Machine-learning estimates, not calculations

InGaZnO4 (P2/m), nearest-neighbor pair of Si at a Zn site and O substituting for Ga, an ordered alloy by estimated HSE06 → binding energy evaluated at the conduction band's bottom 1.34 eV